formula; space group; functional; shear wave velocity [km/s]
PtGaCrO6; P42nm; ML-r2SCAN meta-GGA; 3.65
Al2Bi4Sb4Se7S7; Cm; ML-r²SCAN+rVV10; 1.63
MgMnV(BO3)2; Pnn2; ML-r2SCAN meta-GGA; 4.19
C12H18RaN8O10; C2; ML-r²SCAN+rVV10; 2.01